Just to confirm, the room-temperature ML-estimated lowest direct gap of Fd3̄m C₀.₉₉B₀.₀₁ is 4.58 eV. Short answer: ML-estimated minimum direct gap of Ho₂In₆Ni₃S₁₅ is 1.16 eV.